Estimates, from a fitted model

# ML-estimated Debye temperature Θ_D [K]; ML-estimated formation enthalpy [eV atom⁻¹]; ML-estimated volume per atom [Å³]; ML-estimated shear modulus [GPa]
Co2Sb2Sr, 222 -0.46 21.1 29.4
Mn2.66Rh5B1.9Si0.1, 359 -0.43 12.27 87
SrMn2Bi2, 185 -0.38 29.5 21.1
TiZnCu2Sb2, 286 -0.30 18.07 43.6
TiPd2P, 266 -0.86 14.30 51
Rb0.3Cs0.7I, 122 -1.79 47.5 6.9
MgPbN2, 366 -0.11 14.93 51
CaMg2Ni, 322 -0.16 22.4 21.1
Lu2Ge3B (P4_332, no. 212), 294 -0.63 17.61 57
NiGe0.97Sb0.03, 377 -0.29 13.56 62
Ti2IrSe (P63/mmc), 294 -0.93 16.28 61
GdAl10V2, 516 -0.31 16.58 77
Sn0.75Pt0.25, 221 -0.39 22.5 34.5
YbAsAu2 (Fm-3m, no. 225), 154 -0.71 19.69 25.9
AgSn2As3, 213 -0.04 26.5 22.3
PdZn2, 291 -0.45 14.93 37.2
EuSi12Pt4 (Im-3, no. 204), 296 -0.49 16.48 37.5
Cu3Ga5P6, 392 -0.38 18.17 51
YRu0.05Os1.95, 287 -0.25 17.84 78
Tm2Pd2Sn (P4/mbm, no. 127), 215 -0.98 20.8 35.3
ZrPd2Ga, 199 -0.78 16.24 26.7
NiPTe3, 164 -0.14 25.7 17.2
V1.5Li0.5Al20.2, 442 -0.12 16.79 42.5
Dy3Ni4Ge4, 336 -0.77 16.74 60